Estimated by a model fitted to DFT

{"compound": "HfO2", "space_group": "Pca21", "system": "B_Hf-Ta_Hf pair", "method": "ML-HSE06", "remark": "shallow levels aren't counted", "transition level above valence band (-1/-2) [eV]": 5.09}
{"compound": "Si2N2O", "space_group": "Cmc21", "system": "nearest-neighbour pair of an extra Ni atom between lattice sites and S at a site normally held by O", "method": "ML-HSE06", "remark": "shallow levels aren't counted", "+1/0 level, VBM-referenced [eV]": 2.43}
{"compound": "monoclinic Ga2O3", "system": "Ca on Ga's site next to I on O's site", "method": "surrogate HSE06", "remark": "shallow levels aren't counted", "ε(+1/0) referenced to the valence band edge [eV]": 1.13}
{"compound": "zinc-blende GaSb", "system": "P_Ga-V_Ga complex", "method": "surrogate HSE06", "remark": "shallow levels aren't counted", "0/-1 charge-state transition energy above the VBM [eV]": 0.1}